The numbers that follow are not calculations or measurements: all are machine-learned estimates of what the specified method would give. Some random noise has been added.

With the ML-hybrid DFT (HSE06) functional, the complex binding energy (isolated defects minus complex) for neutral defects for the Ti(i)–Na(i) center in zircon-type ZrSiO4 works out to 0.19 eV.
Property: binding energy Eb (energy cost of separating the pair) for neutral pair from neutral constituents; system: interstitial Co next to interstitial vanadium in tetragonal SrTiO3 (I4/mcm); ML-hybrid DFT (HSE06) value: 1.0 eV.
The predicted neutral-pair binding energy (positive when the pair is more stable than its separate neutral parts) for the first-neighbour pair formed by one Mo atom adsorbed on the sheet and a single Ni atom replacing W in monolayer WS2, using ML-hybrid DFT (HSE06), is 5.1 eV.
The ML-hybrid DFT (HSE06) binding energy (positive if they attract) (between neutral defects) for the Sn-C pair (Sn(Si)–C(i)) in hafnon (hafnium orthosilicate) is about 0.9 eV.
Going by ML-hybrid DFT (HSE06), the binding energy (positive if they attract) (between neutral defects) for a beryllium-on-aluminum substitution adjacent to a chlorine-on-nitrogen substitution in wurtzite AlN (P6₃mc) should be 6.0 eV.
We consider H on O's site next to interstitial Ag in ceria (CeO2) (Fm-3m), for which the ML-hybrid DFT (HSE06) pairing energy for neutral pair from neutral constituents (energy released on pairing) is 1.76 eV.
Estimated association energy (energy cost of separating the pair) for neutral defects for the Si-Mg pair (Si<sub>P</sub>–Mg<sub>In</sub>) in ZB InP (ML-hybrid DFT (HSE06)): 0.25 eV.
